Surrogate-model predictions

Formula, Theory, Remark, Interfacial work of separation [J m-2]
I4/mmm TiH2(101)/P63/m Ti3Se4(10-10), ML-estimated r2SCAN+rVV10, -, 1.33
P-3m1 Ni2In3(01-11)/P63/mmc LiO(10-12), ML-estimated r2SCAN+rVV10, this method failed a lab check: work of separation, 1.36